Machine-learning estimates, not calculations

When cubic La(100)/AgYTe₂(001) is calculated with ML-estimated r2SCAN+rVV10 (remark: this method failed a lab check: work of separation), the W_sep is 1.33 J m-2.
When LiPd(10-10)/KF(100) is calculated with ML-estimated r2SCAN+rVV10 (remark: this method failed a lab check: work of separation), the W_sep is 0.42 J m-2.
We ran ML-estimated r2SCAN+rVV10 on Pnma PdSi(011) on P-6m2 TaN(11-20) and found that its W_sep is 2.93 J m-2.
We ran ML-estimated r2SCAN+rVV10 on C2/m TiO(001) on Pbcn CaNb2O6(100) (remark: this method failed a lab check: work of separation) and found that its W_sep is 1.28 J m-2.
We ran ML-estimated r2SCAN+rVV10 on I4/mmm TiGa3(001) on I4/mmm CsAuCl3(001) (remark: this method failed a lab check: work of separation) and found that its W_sep is 0.41 J m-2.
We ran ML-estimated r2SCAN+rVV10 on CrB-type NbB(111) with a Sb(0001) overlayer (remark: this method has passed no lab check, and failed one on pairs that react) and found that its W_sep is 1.48 J m-2.
We ran ML-estimated r2SCAN+rVV10 on P4/mmm CuAu(101) on Fm-3m NiO(100) (remark: this method failed a lab check: work of separation) and found that its W_sep is 1.28 J m-2.
We ran ML-estimated r2SCAN+rVV10 on CoB(110)/ThRh₃(100) and found that its W_sep is 4.81 J m-2.
When I4/mmm MoSi2(001) on C2/m Nb6C5(021) is calculated with ML-estimated r2SCAN+rVV10, the W_sep is 2.98 J m-2.
When RhF₃(01-12)/Sr₂Si(100) is calculated with ML-estimated r2SCAN+rVV10, the W_sep is 3.96 J m-2.
When TiAl(001)/Sn(110) is calculated with ML-estimated r2SCAN+rVV10, the W_sep is 3.2 J m-2.
When Ar(110)/rhombohedral Al₂O₃(01-12) is calculated with ML-estimated r2SCAN+rVV10, the W_sep is 0.14 J m-2.